Machine-learning estimates, not calculations

* FePt(101)/Hf3Si2(100) stack: estimated r²SCAN+rVV10 W_sep 3.74 J m-2